Approximate values from a learned model (not simulated directly)

Within ML-r2SCAN+rVV10, Ta2NbN4 (I4/mmm) is found to have an enthalpy of formation of -1.24 eV atom⁻¹.
Ca2Ge3 (P4/mbm) was studied in ML-r²SCAN, where its enthalpy of formation equals -0.53 eV atom⁻¹.
LaNi2In5 (Immm) was studied in ML-r²SCAN, where its enthalpy of formation equals -0.37 eV atom⁻¹.
AgAuS (Cmme) was studied in ML-HSEsol, where its enthalpy of formation equals -0.12 eV atom⁻¹.
Y2Sc2Si3 (I41/acd) was studied in ML-r²SCAN, where its enthalpy of formation equals -0.81 eV atom⁻¹.
AuGaTe3 (P-1) was studied in ML-r2SCAN+rVV10, where its enthalpy of formation equals -0.17 eV atom⁻¹.
ZnMnMo2O6 (R3) was studied in ML-r2SCAN+U, where its enthalpy of formation equals -1.92 eV atom⁻¹.
Within ML-r²SCAN, Ta49Si15 (P1) is found to have an enthalpy of formation of -0.40 eV atom⁻¹.
CsInHfTeSe6 (P312) was studied in ML-r2SCAN+rVV10, where its enthalpy of formation equals -0.91 eV atom⁻¹.
Ca2Ga2Se3 (P-1) was studied in ML-r²SCAN, where its enthalpy of formation equals -1.41 eV atom⁻¹.
YScInNi (Pm) was studied in ML-r²SCAN, where its enthalpy of formation equals -0.48 eV atom⁻¹.
Li4RuGa2 (R-3m) was studied in ML-r²SCAN, where its enthalpy of formation equals -0.24 eV atom⁻¹.